Machine-learning estimates, not calculations

According to surrogate HSE06, the N_C-O_Si complex in 4H-SiC has a charge-conserving binding energy for N_C(+1) + O_Si(0) → N_C–O_Si(+1) of 1.32 eV.

At the estimated HSE06 level, the Lu-on-In substitution and Nb on the In sublattice on neighbouring sites in bixbyite In2O3 (space group Ia-3) shows a fixed-charge binding energy (q = +2) of 0.11 eV.

According to ML-HSE06, one W atom in place of a host Al atom in the first coordination shell of a single As atom replacing N in wurtzite AlN has a binding energy associated with As_N(0) + W_Al(-2) → As_N–W_Al(-2) of 1.23 eV.

According to estimated HSE06, germanium replacing a gallium atom paired with silicon at a nitrogen site in wurtzite GaN has a complex binding energy for total charge +1 of 0.49 eV.

According to ML-HSE06, a single Cr interstitial in the first coordination shell of a single B atom replacing Si in low quartz (SiO2) has a binding energy evaluated at mid-gap of 2.23 eV.

According to ML-HSE06, the nearest-neighbour configuration of the Sc-on-C substitution and interstitial C in diamond (remark: shallow levels aren't counted) has a transition level above valence band (+2/+1) of 1.1 eV.

At the ML-predicted r2SCAN level, the interstitial Pt atom carrying total charge +1 in La2O3 (space group P-3m1) (hexagonal) shows a migration enthalpy of 1.19 eV.

According to estimated r2SCAN, Ti migration by the interstitial mechanism in ZnO (space group P63mc) (wurtzite, charge +2) has a migration barrier of 1.09 eV.

According to ML-estimated HSE06, a single Cr interstitial and C on the O sublattice side by side in Hf0.5Zr0.5O2 in hafnia's polar orthorhombic form, with Hf and Zr in alternate (001) planes has an association energy for C_O(+1) + Cr_i(+1) → C_O–Cr_i(+2) of 1.77 eV.

At the surrogate HSE06 level, Li occupying one Hf site immediately neighbouring one Cu atom in an interstitial position in monoclinic HfO2 shows a binding energy (positive if they attract) (Li_Hf(-1) + Cu_i(+2) → Li_Hf–Cu_i(+1)) of 1.82 eV.

According to ML-HSE06, the Li interstitial paired with Sr at a site normally held by Ce at nearest-neighbour distance in ceria (CeO2) (space group Fm-3m) has a binding energy for all-neutral constituents of 3.14 eV.

At the ML-estimated HSE06 level, migration of interstitial Au in ZnSe (space group F-43m) (zinc-blende, charge -1) shows a migration enthalpy of 0.76 eV.

According to ML-estimated HSE06, a lanthanum atom occupying a strontium site beside germanium in place of one strontium atom in tetragonal SrTiO3 (space group I4/mcm) (remark: shallow levels aren't counted) has a transition level above valence band (+1/-1) of 3.3 eV.

At the estimated HSE06 level, the +3 state of Mn atom at an interstitial site in Si3N4 (space group P63/m) (β-phase) shows a kinetic barrier to long-range diffusion of 0.3 eV.

According to ML-estimated HSE06, In on Y's site next to a vacancy of O in cubic Y2O3 (space group Ia-3) (remark: shallow levels aren't counted) has a ε(+1/0) measured down from the conduction band edge of 2.04 eV.

At the estimated HSE06 level, the first-neighbour pair formed by Zn occupying one Ga site and one Li atom in place of a host Ga atom in zinc-blende GaAs shows a complex binding energy, Li_Ga(-1) + Zn_Ga(-1) → Li_Ga–Zn_Ga(-2) of -0.15 eV.